# Predictions of a model fitted to DFT

| Formula | Space group | Case | Theory | Remark | Result |
|---|---|---|---|---|---|
| Re on 4H-SiC(0001) | - | - | ML-r2SCAN with HSE06 band edges | this method failed a lab check | n-type SBH 1.54 eV |
| orthorhombic Mn3Rh4Al | Pmmm | - | ML-DFT-r2SCAN | - | heat of formation -0.64 eV per atom |
| BaLi2Yb2PbO7 | I4/mmm | - | ML-DFT-r2SCAN | - | estimated band gap E_g 0.58 eV |
| Sr2BBi3 | P-6m2 | (11-24) surface | ML-DFT-r2SCAN | - | adsorption energy E_ads of O at the r2SCAN level -1.15 eV |
| Cr2S | P63/mmc | S migration by the vacancy mechanism, path: the easiest | ML-r2SCAN on a learned potential's paths | - | migration barrier 1.59 eV |
| barium titanate/Sr0.5Ca0.5ZrO3 heterostructure, (001) orientation, at the in-plane lattice constant of KNbO3 | - | - | an ML model of a dielectric-dependent hybrid with spin–orbit coupling | this method failed a lab check | ΔE_c (Sr0.5Ca0.5ZrO3 relative to BaTiO3) 2.03 eV |
| cubic Nb3Al13V12In3Pd7 | F-43m | - | ML-DFT-r2SCAN | - | heat of formation -0.42 eV per atom |
| melt-quenched amorphous SiAlON (30.2 at.% Si, 10.1 at.% Al, 28.1 at.% O and 31.6 at.% N) | - | - | ML-r2SCAN with HSE06's shift | a learned potential made the glass; this method failed a lab check | estimated Tauc optical gap 5.14 eV |
| rhombohedral HgSn9O18 | R-3m | - | ML-r2SCAN+rVV10 | - | G 43.2 GPa |
| single-layer tin monosulfide in contact with titanium ditelluride | - | - | ML-r2SCAN+rVV10 with HSE06 band edges | this method failed a lab check | n-type SBH 1.72 eV |
| orthorhombic Ti3NbMn4(102) surface | Pmmm | - | ML-DFT-PBEsol | - | surface energy per unit area 2.92 J m-2 |
| tetragonal HfGaAlSi | I-4m2 | - | ML-DFT-r2SCAN | - | G 68 GPa |
| orthorhombic ZnFe2S4 | Imm2 | - | ML-DFT-r2SCAN | - | ε(0) 13.5 |
| monoclinic Sc2Mn4Ni3C3 | C2/c | - | ML-DFT-r2SCAN | - | bulk elastic modulus 149 GPa |
| AgAlO2 | Pna21 | C on O's site | ML-r2SCAN with HSE06 band edges | further charges may be stable | (+/0) defect level above the top of the valence band 1.32 eV |
| trigonal Ta3MoCr8 | P-31m | - | ML-DFT-r2SCAN | - | heat of formation 0.14 eV per atom |
| monoclinic Sr2MgTeO6 | C2/m | N at the O position (NO) | ML-DFT-HSE06 | further charges may be stable | (+/0) defect level above the top of the valence band 1.28 eV |
| rhombohedral Li6PbZnF12 | R-3 | - | ML-DFT-r2SCAN | - | ε_elec from r2SCAN 2.23 |
| CaGe contact to gallium arsenide (110) | - | - | ML-r2SCAN with HSE06 band edges | this method failed a lab check | n-type SBH 0.45 eV |
| Re(0001) on MgTiO3(0001) (ilmenite structure) | - | - | ML-r2SCAN+rVV10 | this method failed a lab check | work of separation 1.00 J m-2 |
| amorphous As39Te44Se17 | - | - | ML-r2SCAN+rVV10 | a learned potential made the glass | elastic modulus 18.1 GPa |
| Zr5Si3 on diamond(110) | - | - | ML-r2SCAN with HSE06 band edges | this method failed a lab check | n-type SBH 4.29 eV |
| single-layer molybdenum disulfide in contact with molybdenum(111) | - | - | ML-r2SCAN+rVV10 with HSE06 band edges | this method failed a lab check | n-type SBH 0.72 eV |
| N16H16O2S | P-1 | - | ML-DFT-HSE06 | - | estimated band gap E_g 5.24 eV |
| VIr3 contact to aluminum nitride (10-10) | - | - | ML-DFT-r2SCAN | - | interfacial energy per unit area (γ_int) 2.86 J m-2 |
| gold(111) on TiO2-terminated strontium titanate (001) | - | - | ML-r2SCAN+rVV10 | this method failed a lab check | work of separation 0.84 J m-2 |
| single-layer zirconium nitride chloride in contact with iridium ditelluride | - | - | ML-r2SCAN+rVV10 | - | work per unit area to rigidly separate the interface 0.22 J m-2 |
| melt-quenched amorphous GaAlON (37.8 at.% Ga, 5.6 at.% Al, 39.6 at.% O and 17 at.% N) | - | - | an ML model of a learned potential | - | volumetric mass density 4.25 g cm⁻³ |
| P41212 SiO2(101) on I4/mcm TlSe(110) | - | - | ML-r2SCAN+rVV10 with HSE06 band edges | - | ΔE_v (SiO2 relative to TlSe) -3.85 eV |
| orthorhombic Ca2Y2HfCo2Cu3 | Immm | - | ML-DFT-r2SCAN | - | estimated band gap E_g 0.00 eV |
| tetragonal K2PdSi2O7 | P-421m | - | ML-r2SCAN+U | without LO-TO splitting | highest phonon wavenumber at q = 0 (without LO–TO splitting) 1067 cm^-1 |
| tetragonal Ti3Se2 | I4/mmm | - | ML-r2SCAN+rVV10 | - | heat of formation -1.08 eV per atom |